crystal	space group	case	method	remark	result
MgS/In0.5625Ga0.4375As on GaAs(001)	-	-	ML-HSE06 + SOC	this method failed a lab check	hole barrier from the first layer into the second -2.49 eV
Gd2Ge2O7	P2_1/m	-	ML-HSE	-	electronic permittivity 3.33
ScRbCs2F6	Fm-3m	-	ML-r²SCAN	-	hole mass 12.4 m_e
monolayer GaTe on an As(0001) electrode	-	-	ML-r²SCAN+rVV10 with HSE06 band edges	this method failed a lab check	electron barrier 0.68 eV
monolayer h-BN on an In(101) electrode	-	-	ML-r²SCAN+rVV10	-	unrelaxed work of separation 0.30 J/m²
Sn18AgMg3Hf5	C2/m	(010)-oriented surface	an ML model of the study of adsorption in HSE06 (starting from r²SCAN's structures)	-	adsorption energy of H by HSE06 -0.18 eV
interface of In0.5625Al0.4375As0.875Sb0.125 with In0.5Al0.5As0.375P0.625, coherently strained to (001)-oriented In0.25Al0.75As	-	-	ML-HSE06 + SOC	this method failed a lab check	hole barrier from the first layer into the second 0.63 eV
In0.8125Ga0.1875As0.5625P0.4375/In0.375Al0.625As on GaAs(001)	-	-	ML-HSE06 + SOC	this method failed a lab check	hole barrier from the first layer into the second 0.21 eV
TlZrLiI4Br2	P2	-	ML-r²SCAN+rVV10	-	mean electron effective mass 2.14 electron masses
Zn2CdSe3	Cc	-	ML-r²SCAN	-	static dielectric constant 9.8
Mn	Fm-3m	dilute La solute	ML-r²SCAN	-	heat of solution from its element 2.26 eV
Ge14F26N4	P-1	-	ML-r²SCAN+rVV10	-	hole mass 6.0 m_e
amorphous Si0.79La0.21O1.402N0.329	-	-	ML-HSE	a learned potential made the glass	estimated gap with tail states 4.70 eV
Fm-3m Mg2Ge(110) on Fd-3m Ge(100)	-	-	ML-r²SCAN+rVV10 with HSE06 band edges	-	valence offset (film less substrate) -0.22 eV
Cd2KF5	Immm	-	ML-HSE	-	estimated band gap 5.38 eV
Eu14Ge7As3Pd12	Cmcm	-	ML-r²SCAN+rVV10, quasi-harmonic to first order	-	mean linear thermal expansion at 300 K by r2SCAN 13.5 10⁻⁶/K
a-La0.9Ca0.1O1.45 gate dielectric on GaN	-	-	ML-r²SCAN with hybrid band edges	a learned potential made the glass; this method failed a lab check	electron barrier 1.65 eV
VK2RbO4	I-42m	(102)-oriented surface, from the bulk band edges	ML-HSE	-	ionization potential 5.56 eV
monolayer BiOCl on a Nb(110) electrode	-	-	ML-r²SCAN+rVV10	-	unrelaxed work of separation 1.04 J/m²
monolayer SnSe2 on a Cu(110) electrode	-	-	ML-r²SCAN+rVV10 with HSE06 band edges	this method failed a lab check	electron barrier 0.22 eV
Mg16Na6Ge3Se22S3	P-6m2	(11-21)-oriented surface	ML-r²SCAN+rVV10	-	surface energy 0.65 J/m²
Cu2In2Sm4O11	Cc	-	ML-r²SCAN	without LO-TO splitting	highest zone-center phonon frequency 638 cm⁻¹
Ge(110) covered by Hf2Ni	-	-	ML-r²SCAN with HSE06 band edges	this method failed a lab check	electron barrier 0.51 eV
ZnS	P6_3mc	Zn-on-S antisite	ML-HSE	further charges may be stable	transition level above valence band (+1/0) 2.05 eV